Si(110) with a CaAu5 overlayer; ML-r2SCAN with HSE06 band edges (remark: this method failed a lab check); Φ_Bn: 0.67 eV